Estimated by a model fitted to DFT

Crystal	Theory	Remark	Ideal work of separation [J m⁻²]
BaAg5 (11-21) [P6/mmm] grown on NbTe2 (10-1) [C2/m]	estimated r2SCAN+rVV10	-	1
P63/mmc Hf(10-11) on Fm-3m TbN(100)	estimated r2SCAN+rVV10	this method failed a lab check: work of separation	3